Surrogate-model predictions

crystal	method	remark	result
Rh(001) deposited on VC(001)	ML-estimated r2SCAN+rVV10	this method has passed no lab check, and failed one on pairs that react	reversible work per unit area to separate the interface into two free surfaces 3.84 J/m²
P21/c MoO2(10-1) on P63/mmc MoS2(0001)	ML-estimated r2SCAN+rVV10	this method failed a lab check: work of separation	work per unit area to separate the interface into two free surfaces 0.27 J/m²
Rh(001) on Y2O3(110) (bixbyite structure)	ML-estimated r2SCAN+rVV10	this method failed a lab check: a work of adhesion's change between two substrates	reversible work per unit area to separate the interface into two free surfaces 1.76 J/m²
Cmcm TlI(001) on Fm-3m Li2Te(110)	ML-estimated r2SCAN+rVV10	-	work per unit area to separate the interface into two free surfaces 0.56 J/m²
tetragonal AgGaTe₂(101) grown on cubic Rb₃AuO(110)	ML-estimated r2SCAN+rVV10	-	work per unit area to separate the interface into two free surfaces 0.48 J/m²
orthorhombic MoP₂(111) grown on hexagonal TiSe(101̄0)	ML-estimated r2SCAN+rVV10	-	work per unit area to separate the interface into two free surfaces 1.24 J/m²
cubic HoTl(111) grown on TiO₂(100) (P4₂/mnm)	ML-estimated r2SCAN+rVV10	this method failed a lab check: work of separation	work per unit area to separate the interface into two free surfaces 2.23 J/m²
rhombohedral LaAlO₃(011̄2) grown on hexagonal MgTe(112̄0)	ML-estimated r2SCAN+rVV10	-	work per unit area to separate the interface into two free surfaces 1.47 J/m²
Pmmn TaNi3(001) on P-6m2 GaSe(0001)	ML-estimated r2SCAN+rVV10	this method failed a lab check: work of separation	work per unit area to separate the interface into two free surfaces 1.04 J/m²
hexagonal LaSeF(101̄0) grown on cubic GaAs(110)	ML-estimated r2SCAN+rVV10	-	work per unit area to separate the interface into two free surfaces 0.43 J/m²
cubic Ba₂MgWO₆(100) grown on orthorhombic PrScO₃(101)	ML-estimated r2SCAN+rVV10	-	work per unit area to separate the interface into two free surfaces 2.38 J/m²
cubic TbMg(111) grown on cubic Co(111)	ML-estimated r2SCAN+rVV10	-	work per unit area to separate the interface into two free surfaces 2.98 J/m²
rhombohedral Mo₃Te₄(101̄1) grown on orthorhombic Si₂N₂O(110)	ML-estimated r2SCAN+rVV10	this method failed a lab check: work of separation	work per unit area to separate the interface into two free surfaces 1.06 J/m²
cubic V₃Sn(100) grown on tetragonal Y₂Ge₂O₇(001)	ML-estimated r2SCAN+rVV10	this method failed a lab check: work of separation	work per unit area to separate the interface into two free surfaces 2.42 J/m²
P4/mmm TiAlN2(110) [rock salt (100)] on C2/m Ga2O3(100)	ML-estimated r2SCAN+rVV10	this method failed a lab check: work of separation	work per unit area to separate the interface into two free surfaces 2.89 J/m²
cubic Al(110) grown on cubic LiZnN(100)	ML-estimated r2SCAN+rVV10	this method failed a lab check: work of separation	work per unit area to separate the interface into two free surfaces 1.78 J/m²
hexagonal TaB₂(101̄1) grown on hexagonal Ti₂InN(101̄0)	ML-estimated r2SCAN+rVV10	-	work per unit area to separate the interface into two free surfaces 1.72 J/m²
tetragonal NbGa₃(001) grown on rhombohedral B₆O(011̄2)	ML-estimated r2SCAN+rVV10	this method failed a lab check: work of separation	work per unit area to separate the interface into two free surfaces 2.78 J/m²
Pt(111) deposited on ZnWO₄(010)	ML-estimated r2SCAN+rVV10	this method failed a lab check: a work of adhesion's change between two substrates	reversible work per unit area to separate the interface into two free surfaces 0.82 J/m²
hexagonal C(0001) grown on rhombohedral RbLaO₂(0001)	ML-estimated r2SCAN+rVV10	this method failed a lab check: work of separation	work per unit area to separate the interface into two free surfaces 0.24 J/m²
orthorhombic BaBr₂(001) grown on orthorhombic As₂O₅(101)	ML-estimated r2SCAN+rVV10	-	work per unit area to separate the interface into two free surfaces 0.71 J/m²
tetragonal TiH₂(101) grown on tetragonal SnO(001)	ML-estimated r2SCAN+rVV10	this method failed a lab check: work of separation	work per unit area to separate the interface into two free surfaces 0.63 J/m²
Pb(001) deposited on rutile-type TiO₂(101)	ML-estimated r2SCAN+rVV10	this method failed a lab check: a work of adhesion's change between two substrates	reversible work per unit area to separate the interface into two free surfaces 0.47 J/m²
orthorhombic RuB₂(110) grown on cubic ScPd₃(100)	ML-estimated r2SCAN+rVV10	-	work per unit area to separate the interface into two free surfaces 3.8 J/m²
Cmcm YSi(111) on Fm-3m RbCl(100)	ML-estimated r2SCAN+rVV10	this method failed a lab check: work of separation	work per unit area to separate the interface into two free surfaces 0.4 J/m²
tetragonal CoPt(001) grown on cubic FeSi(100)	ML-estimated r2SCAN+rVV10	this method failed a lab check: work of separation	work per unit area to separate the interface into two free surfaces 4.16 J/m²
hexagonal HfB₂(0001) grown on cubic K(100)	ML-estimated r2SCAN+rVV10	-	work per unit area to separate the interface into two free surfaces 1.19 J/m²
cubic YbIn(111) grown on cubic Mo(111)	ML-estimated r2SCAN+rVV10	-	work per unit area to separate the interface into two free surfaces 2.96 J/m²
orthorhombic BaTiO₃(010) grown on cubic InP(100)	ML-estimated r2SCAN+rVV10	-	work per unit area to separate the interface into two free surfaces 0.81 J/m²
hexagonal Sm(0001) grown on monoclinic ZnSiO₃(100)	ML-estimated r2SCAN+rVV10	this method failed a lab check: work of separation	work per unit area to separate the interface into two free surfaces 2.64 J/m²
cubic Cr₃Si(110) grown on tetragonal Sn(101)	ML-estimated r2SCAN+rVV10	-	work per unit area to separate the interface into two free surfaces 3.65 J/m²
hexagonal Hf(0001) grown on orthorhombic CaAg(010)	ML-estimated r2SCAN+rVV10	-	work per unit area to separate the interface into two free surfaces 1.95 J/m²